Properties predicted by machine learning for possibly hypothetical materials:

Formula; Symmetry; Case; Functional; Remark; Result
monoclinic MgZn₂Cd₉Se₁₂; Pm, #6; Cd vacancy, in the growth that favours it most; ML-r2SCAN with HSE06 band edges; further charges may be stable; defect formation energy with E_F halfway between the VBM and CBM 1.64 eV
monoclinic Cs₃RhF₇; Cm, #8; -; ML-DFT-r2SCAN; -; K_0 22.6 GPa
rhombohedral Na₂Sn(NH₂)₆; R-3, #148; -; ML-DFT-r2SCAN; -; effective hole mass 6.6 m0
NiPd2Sn4; R-3m; -; ML-DFT-r2SCAN; -; shear modulus 38.6 GPa
crystalline Zr3WC4 on amorphous HfSiO4; -; -; ML-DFT-r2SCAN; "a learned potential made the glass; this method failed a lab check"; effective metal work function 4.25 eV
triclinic BeB₂O₄; P-1, #2; -; ML-DFT-r2SCAN; -; electron effective mass m* 0.81 m0
TiC(100)/monolayer Bi₂Te₃; -; -; ML-r2SCAN+rVV10; -; ideal work of separation (unrelaxed) 0.43 J m⁻²
Bi₂GeTe₄(0001)/ilmenite-type CaSnO₃(0001) heterojunction; -; -; ML-r2SCAN+rVV10 with HSE06 band edges; -; valence-band offset (Bi₂GeTe₄ minus CaSnO₃) 1.05 eV
amorphous Zr68Ti32 oxide; -; -; ML-DFT-r2SCAN; a learned potential made the glass; dielectric constant κ (static) 25.5
rhombohedral Ba₆AlFe₄BiO₁₅; R3m, #160; -; ML-r2SCAN+U; -; predicted E_gap 2.42 eV
tetragonal Te₄SiGe₈; I4₁/a, #88; (100) face; ML-r2SCAN+rVV10; -; ionization potential 4.64 eV
orthorhombic FeCoNi₂; Pmn2₁, #31; -; ML-r2SCAN, quasi-harmonic to first order; -; r2SCAN-calculated average linear thermal expansivity at room temperature 11.4 ×10⁻⁶ K⁻¹
Mn4Fe2Mo3Pd9; P4/mmm; -; ML-DFT-r2SCAN; -; ω_p 3.48 eV
tetragonal V₄CuAu₃; P4mm, #99; -; ML-DFT-r2SCAN; -; K_0 145 GPa
junction between In₀.₅₆₂₅Ga₀.₄₃₇₅P and In₀.₇₅Ga₀.₂₅As (substrate: GaAs(110)); -; -; ML-HSE06 + SOC; this method failed a lab check; conduction-band offset (In₀.₇₅Ga₀.₂₅As minus In₀.₅₆₂₅Ga₀.₄₃₇₅P) -0.58 eV
RbHoSe₂(10-14) on ZnSb₂O₆(101), coincidence cell 2; -; -; ML-r2SCAN+rVV10; this method failed a lab check; separation work 1.08 J m⁻²